Estimated by a model fitted to DFT

At the surrogate HSE06 level, I on O's site next to Si on Hf's site in Hf0.5Zr0.5O2 in hafnia's polar orthorhombic form, with Hf and Zr in alternate (001) planes (remark: shallow levels aren't counted) shows a transition level above valence band (+5/+3) of 0.67 eV.

At the ML-HSE06 level, the B_Si-Lu_Si complex in α-quartz SiO2 (remark: shallow levels aren't counted) shows a thermodynamic -1/-2 level above the valence band of 3.86 eV.

According to estimated HSE06, the Cd_Ga-Zn_Ga complex in wurtzite GaN (remark: shallow levels aren't counted) has a position of the -1/-2 level above the VBM of 1.23 eV.

At the ML-predicted HSE06 level, a complex of the S_O substitutional defect and the Cr interstitial at nearest-neighbour separation in monoclinic HfO2 (remark: shallow levels aren't counted) shows a +1/0 level relative to the VBM of 3.65 eV.

According to ML-estimated HSE06, an interstitial C atom paired with substitutional C on the Ge site at nearest-neighbour distance in germanium (remark: shallow levels aren't counted) has a transition level for 0/-1 relative to the VBM of 0.73 eV.

According to ML-predicted HSE06, interstitial O beside an extra, interstitial Co atom in beta-Ga2O3 in C2/m (remark: shallow levels aren't counted) has a (+2/+1) level measured from the valence band maximum of 2.2 eV.

At the ML-estimated HSE06 level, W on In's site next to interstitial Cu in cubic In2O3 (remark: shallow levels aren't counted) shows a ε(+5/+4) referenced to the valence band edge of 0.52 eV.

According to estimated HSE06, Cu at an interstitial site with a single Mn interstitial as its nearest neighbour in hexagonal La2O3 in P-3m1 (remark: shallow levels aren't counted) has a transition level above valence band (+1/0) of 4.11 eV.